Estimates, from a fitted model

# ML-estimated average volume per atom [Å³]; ML-estimated formation enthalpy [eV/atom]; ML-estimated shear modulus [GPa]; ML-estimated Debye characteristic temperature [kelvin]; ML-estimated polycrystalline bulk modulus [GPa]
Ba3HgSb2S9 | 27 -1.16 17.1 210 34.3
CaNiC4Se4N4 | 21 -0.01 9.9 200 18.1
Li5NiP2O8F2 | 10.0 -2.60 45.9 600 79
K6SBr4 | 36 -1.78 8.3 180 15.8
Ga4CdAs4Se (R3m) | 24 -0.46 36.9 290 70
ZnSbH4O5F | 9.6 -1.46 26.6 390 53
Sr3KIr2O9 | 14.1 -1.97 36.8 320 102
Mg2S2Cl2O5 | 16.6 -1.88 19.1 340 28.1
LaPd4Ge4 | 17.7 -0.69 43.7 280 119
S9Cu2 | 22 -0.07 12.3 250 20.1
Hf8CuHg2H16Cl2N8 | 11.6 -0.85 37.9 300 83
Ag4HgGe2O7 | 14.3 -0.92 16.5 200 84
CoAg6Cl8 (Fm-3m, no. 225) | 22 -0.73 8.8 160 39.4
Cs(InS2)2 | 28 -0.97 13.9 190 25.4
Os3C12Br2O12 | 18.2 -0.66 8.7 210 14.3
AlCoBO4 (Pnma) | 8.9 -2.60 105 770 190
EuPt3 | 17.7 -0.76 63 220 164
MgCr1.68Rh0.32O4 | 10.4 -2.46 74 600 186
BeGa2O4 | 9.2 -2.52 107 670 210
TbB5IO11 | 13.6 -2.58 34.5 410 62
Ti2PS2N3 | 14.4 -1.19 51 470 83
TlFePHO5 | 12.5 -1.80 29.6 340 57
K1.95Rb0.05AlSO4F3 | 14.0 -2.75 24.4 400 39.9
I3Au2 | 34 -0.05 6.6 99 16.1
KHoCd2Hg4Te8 | 33 -0.56 12.9 140 30.3
Hf5NbC6 | 12.4 -1.04 200 580 247
CuH7C6NO3 (P21/c, no. 14) | 9.7 -0.32 8.9 310 16.3
CuH6AuSi5P3O | 16.2 -0.25 19.9 320 31.7
La1.104Eu0.096Sr2.7IrO7.35 | 14.6 -2.64 46.7 360 118
Sr10ZnAs6S24Cl4 | 25 -1.35 17.4 250 34.4
Tb2SrHgSe5 | 27 -1.74 25.3 200 53
Al3Ni27B14 | 9.3 -0.35 90 480 216